Machine-learning estimates, not calculations

Calculations on Nb on Hf's site next to Si on Hf's site in HfO2 in Pca21 with estimated HSE06 yield a binding energy (positive if they attract) (Nb_Hf(+1) + Si_Hf(0) → Nb_Hf–Si_Hf(+1)) of 0.43 eV.

Calculations on the F_C–O_C pair in 4H-carborundum with surrogate HSE06 yield a binding energy (positive if they attract) (Fermi level at the valence band's top) of -1.98 eV.